Within ML-r2SCAN+rVV10, Ca3N [P63/mcm, no. 193] is found to have an interband imaginary permittivity ε″ at 0.75 eV of 11. SrMg3CoGe2Ru [P-1] was studied in ML-r2SCAN meta-GGA, where its interband imaginary permittivity ε″ at 0.75 eV equals 27. AuGe2SiP4 [P-6m2] was studied in ML-r2SCAN meta-GGA, where its interband imaginary permittivity ε″ at 0.75 eV equals 4.1. TaMn12 [Im-3, no. 204] was studied in ML-r2SCAN meta-GGA, where its interband imaginary permittivity ε″ at 0.75 eV equals 49. Within ML-r2SCAN meta-GGA, Sc6MgZn5 [Immm, no. 71] is found to have an interband imaginary permittivity ε″ at 0.75 eV of 9. Dy6SbRh2Te3 [C2/m, no. 12] was studied in ML-r2SCAN+rVV10, where its interband imaginary permittivity ε″ at 0.75 eV equals 18. Sc5Bi4S [Immm, no. 71] was studied in ML-r2SCAN+rVV10, where its interband imaginary permittivity ε″ at 0.75 eV equals 11. SrCa2AlIn4Ir2Rh [P-6, no. 174] was studied in ML-r2SCAN meta-GGA, where its interband imaginary permittivity ε″ at 0.75 eV equals 40. Within ML-r2SCAN meta-GGA, Mo6VW5 [Immm] is found to have an interband imaginary permittivity ε″ at 0.75 eV of 26. Sc2Pd8Zn [P4/mmm] was studied in ML-r2SCAN meta-GGA, where its interband imaginary permittivity ε″ at 0.75 eV equals 28. Within ML-r2SCAN meta-GGA, Ca2HfMg3Sc3Ag [P4/mmm] is found to have an interband imaginary permittivity ε″ at 0.75 eV of 49. LaTiGaCo2Pt7 [Pmma, no. 51] was studied in ML-r2SCAN meta-GGA, where its interband imaginary permittivity ε″ at 0.75 eV equals 46. NpCo2 [Fm-3m] was studied in ML-r2SCAN meta-GGA, where its interband imaginary permittivity ε″ at 0.75 eV equals 52. Within ML-r2SCAN meta-GGA, CaNi4 [Immm, no. 71] is found to have an interband imaginary permittivity ε″ at 0.75 eV of 51. Within ML-r2SCAN meta-GGA, CoPt2 [Cmcm, no. 63] is found to have an interband imaginary permittivity ε″ at 0.75 eV of 74. Within ML-r2SCAN+rVV10, Sr2MoAsAu [P4/mmm, no. 123] is found to have an interband imaginary permittivity ε″ at 0.75 eV of 16.